Approximate values from a learned model for real and hypothetical materials

an ML model of a learned potential gives amorphous Si30.9Sc7.2O40.2N21.6 a density of 2.79 g/cm³.

an ML model of a learned potential gives amorphous (MgO)0.6(SrO)0.25(SiO2)0.15 a density of 3.40 g/cm³.

an ML model of a learned potential predicts that amorphous Ge16Sb10Se74 (at.%) has a density of 4.32 g/cm³.

an ML model of a learned potential predicts that amorphous Pt35Y33Si32 oxynitride with 20% N has a density of 4.90 g/cm³.

an ML model of a learned potential gives amorphous Sb23As15Te62 a density of 5.89 g/cm³.

an ML model of a learned potential gives amorphous Si87Ta13 oxynitride with 29% N a density of 3.28 g/cm³.

an ML model of a learned potential predicts that amorphous Pt89Y11 oxide has a density of 4.68 g/cm³.

an ML model of a learned potential gives amorphous Si2As24Te28Se46 (at.%) a density of 4.67 g/cm³.

an ML model of a learned potential gives amorphous Se79Sr21 oxide a density of 3.83 g/cm³.

an ML model of a learned potential predicts that amorphous (SiO2)0.712(MgO)0.241(La2O3)0.047 has a density of 2.79 g/cm³.

an ML model of a learned potential gives amorphous As7Te63S30 (at.%) a density of 4.96 g/cm³.

an ML model of a learned potential predicts that amorphous Al2O3–Sc2O3–La2O3 (40 mol% Al2O3, 37 mol% Sc2O3, 23 mol% La2O3) has a density of 4.26 g/cm³.